These calculated values have been blurred a little, so none is exact

| Crystal | Space group | System | Method | Remark | Result |
|---|---|---|---|---|---|
| zinc-blende GaAs | - | B substituting for Ga next to Mg in place of one Ga atom | approximate HSE06 | - | binding energy for E_F pinned at mid-gap 0.29 eV |
| wurtzite AlN | P63mc | Sc occupying one Al site and a vacant N site side by side | approximate HSE06 | - | ε(+2/+1) above the valence band maximum 0.78 eV |
| α-Al2O3 | - | Cl on O's site next to interstitial H | approximate HSE06 | - | binding energy (positive if they attract) (Fermi level at mid-gap) 0.58 eV |
| diamond (C) | - | extra C atom between lattice sites and the P_C substitutional defect side by side | approximate HSE06 | P_C–C_i(+1) is lower with its parts further apart | +2/+1 level relative to the VBM -0.44 eV |
| bixbyite In2O3 | - | Hf on the In site next to a V_O vacancy | approximate HSE06 | - | binding energy (positive if they attract) (Fermi level at mid-gap) -0.95 eV |
| wurtzite GaN | - | complex of a Ge_Ga substitution and lithium on the gallium site | approximate HSE06 | - | +1/0 thermodynamic level (from VBM) 0.02 eV |
| diamond cubic Si | - | Au on Si's site next to interstitial Mn | approximate HSE06 | - | binding energy of the neutral pair 1.73 eV |
| SiGe, ordered as zinc blende (the real alloy is random) | - | complex of a B_Si substitution and a H atom at an interstitial site | approximate HSE06 | B_Si–H_i(0) can rearrange into a lower defect; B_Si(-1) can rearrange into a lower defect | binding energy for all-neutral constituents 2.18 eV |
| BN | - | +2 state of interstitially diffusing Zn, zinc-blende | approximate HSE06 | - | energy barrier for diffusion (excluding formation) (in all three dimensions) 1.75 eV |
| 4H-SiC | P63mc | As on Si's site next to Ge on Si's site | approximate HSE06 | - | equilibrium binding energy at the conduction band's bottom -0.08 eV |
| polar orthorhombic HfO2 | - | Ti on the Hf site next to interstitial O | approximate HSE06 | Ti_Hf–O_i(-6) may not be converged | energy of the -4/-6 transition above the valence band top 6.41 eV |
| monoclinic ZrO2 | P21/c | Ge at a site normally held by Zr with substitutional Si on the Zr site as its nearest neighbour | approximate HSE06 | - | binding energy of the pair in charge state 0 0.48 eV |
| CaF2 | Fm-3m | As migration by the interstitial mechanism, fluorite-type, charge +3 | approximate HSE06 | 3 of the search's elastic bands or relaxations gave no result, which could hide a lower path; r2SCAN's barrier changed by -0.37 eV from the smaller supercell to the larger, so it may not be converged in the cell's size; The lowest form's or the saddle's largest moves, in the smaller cell and then in HSE06, add up to over 0.8 Å, so HSE06's value is less sure | long-range migration barrier (in all three dimensions) 2.44 eV |
| molybdenite (MoS2) | P63/mmc | C substituting for S next to C replacing a S atom | approximate HSE06 | - | ε(-1/-2) measured down from the conduction band edge 0.73 eV |
| Y3Al5O12 | - | vacancy-assisted Cl on O sites (with V_O) in the +3 charge state, garnet | approximate r2SCAN | - | kinetic barrier to long-range diffusion (in all three dimensions) 2.13 eV |
| low quartz (SiO2) | - | vacancy on the O sublattice and As occupying one Si site side by side | approximate HSE06 | the host may rearrange around As_Si–v_O(+1) | energy of the +1/0 transition above the valence band top 4.77 eV |
| GeO2 | - | interstitial N, q = +3, α-quartz | approximate HSE06 | - | migration barrier (along [0 0 1]) 0.86 eV |
| β-Ga2O3 | - | single Sn atom replacing Ga paired with In at a site normally held by Ga at nearest-neighbour distance | approximate HSE06 | - | binding energy evaluated at mid-gap 0.09 eV |
| β-Si3N4 | - | C_N-Mg_Si pair | approximate HSE06 | C_N–Mg_Si(+3) can rearrange into a lower defect; C_N–Mg_Si can rearrange into a lower defect | +3/+2 charge-state transition energy above the VBM 0.4 eV |
| InGaZnO4 | P2/m | first-neighbour pair formed by the N_O substitutional defect and Sn at a site normally held by In, an ordered alloy | approximate HSE06 | - | reaction energy gain for N_O(0) + Sn_In(+1) → N_O–Sn_In(+1) -0.64 eV |
| rock-salt MgO | - | F on O's site next to Ga on Mg's site | approximate HSE06 | - | location of ε(+2/0) above the valence band edge 4.77 eV |
| zinc-blende GaP | F-43m | Te substituting for P beside N at a P site | approximate HSE06 | - | binding energy (positive if they attract) (N_P(0) + Te_P(+1) → N_P–Te_P(+1)) 0.06 eV |
| sphalerite ZnTe | - | 1NN complex of one Al atom in place of a host Zn atom with the N_Te substitutional defect | approximate HSE06 | - | binding energy for all-neutral constituents 2.99 eV |
| ZnSe | - | Mg on the Zn site paired with a Zn vacancy in charge state -2, zinc-blende | approximate r2SCAN | - | migration energy (in all three dimensions) 0.73 eV |
| rutile SnO2 | P42/mnm | Zn substituting for Sn beside Al on the Sn site | approximate HSE06 | the host may rearrange around Al_Sn–Zn_Sn(0) | binding energy (positive if they attract) (Al_Sn(0) + Zn_Sn(0) → Al_Sn–Zn_Sn(0)) 1.28 eV |
| Sc2O3 | Ia-3 | Cl atom at an interstitial site in the +1 charge state, bixbyite | approximate r2SCAN | - | energy barrier for diffusion (excluding formation) (in all three dimensions) 1.65 eV |
| Hf0.5Zr0.5O2 in hafnia's polar orthorhombic form, with Hf and Zr in alternate (001) planes | - | fluorine at an oxygen site paired with a strontium atom occupying a hafnium site | approximate HSE06 | - | transition level above valence band (-1/-3) 5.91 eV |